Estimates from a network trained on simulations for real and hypothetical materials.

Crystal & Method & Mass density (ρ) [g cm⁻³] \\
\hline
Te0.64Al0.36O1.301N0.346 glass & an ML model of a learned potential & 4.32 \\
70TeO2–30SrO glass (mol%) & an ML model of a learned potential & 4.62 \\
amorphous As66Al28La6 oxide & an ML model of a learned potential & 3.52 \\
Al17Ge20Te63 glass & an ML model of a learned potential & 5.01 \\
amorphous As81Y19 oxide & an ML model of a learned potential & 3.84 \\
amorphous Ti68Si32 oxynitride with 10% N & an ML model of a learned potential & 3.58 \\
Sb15As18Se35S32 glass & an ML model of a learned potential & 4.02 \\
Ge0.72Sr0.28O1.251N0.313 glass & an ML model of a learned potential & 4.04 \\
43Ta2O5–22.8Y2O3–24.6SiO2–9.6Sc2O3 glass (mol%) & an ML model of a learned potential & 5.91 \\
amorphous As97Sr3 oxide & an ML model of a learned potential & 3.58 \\
40.8Al2O3–59.2GeO2 glass (mol%) & an ML model of a learned potential & 3.31 \\
42.2Ta2O5–31.1SiO2–20.7TiO2–5.9Y2O3 glass (mol%) & an ML model of a learned potential & 5.41 \\
Ga8As10Si3Te79 glass & an ML model of a learned potential & 5.46 \\
96.4SiO2–3.6Y2O3 glass (mol%) & an ML model of a learned potential & 2.35 \\
Y0.53Te0.35Sr0.12O1.319N0.197 glass & an ML model of a learned potential & 4.90 \\
As41Ga15Te44 glass & an ML model of a learned potential & 5.16 \\
23.1Y2O3–46.2SiO2–20.8Ta2O5–10Al2O3 glass (mol%) & an ML model of a learned potential & 4.89 \\
amorphous Al55Si31Sr14 oxynitride with 30% N & an ML model of a learned potential & 3.13 \\
Sb5Si4Te91 glass & an ML model of a learned potential & 5.74 \\
Al0.5Y0.33Si0.17O1.253N0.221 glass & an ML model of a learned potential & 3.74 \\
Ge40As29Se31 glass & an ML model of a learned potential & 4.70 \\
amorphous As73Ti27 oxynitride with 33% N & an ML model of a learned potential & 4.21 \\
Si6Ga2Se92 glass & an ML model of a learned potential & 3.92 \\
amorphous As23La16Se41Te20 & an ML model of a learned potential & 5.08 \\
amorphous Si50Mg44Ta6 oxide & an ML model of a learned potential & 3.00 \\
Si0.84Al0.1Sc0.06O1.021N0.599 glass & an ML model of a learned potential & 2.69 \\
amorphous Ge26As21S53 & an ML model of a learned potential & 3.12 \\
As39Sb22Te39 glass & an ML model of a learned potential & 5.62 \\
Sb20Ge12S68 glass & an ML model of a learned potential & 3.25 \\
48.3Y2O3–24.1La2O3–17.2SrO–10.3SiO2 glass (mol%) & an ML model of a learned potential & 5.06 \\
amorphous Ta63As37 oxynitride with 24% N & an ML model of a learned potential & 6.01 \\
amorphous Mg47Si42Ti11 oxide & an ML model of a learned potential & 2.76 \\